Surrogate-model predictions for real and hypothetical materials (not calculations)

formula & symmetry & method & remark & ω$_{max}$(Γ) [cm-1] \\
\hline
Ti₂ZnBaO₆ & Fm3̄m, #225 & ML-hybrid DFT (HSE06) & without LO-TO splitting & 776 \\
Na$_{3}$SrNbV$_{4}$O$_{15}$ & C2, monoclinic & ML-DFT (r2SCAN) & without LO-TO splitting & 992 \\
CaMg$_{2}$Se$_{3}$ & P$\bar{3}$m1, trigonal & ML-r2SCAN+rVV10 & without LO-TO splitting & 307 \\
CuPO3 & R-3 & ML-r2SCAN+rVV10 & without LO-TO splitting & 1181 \\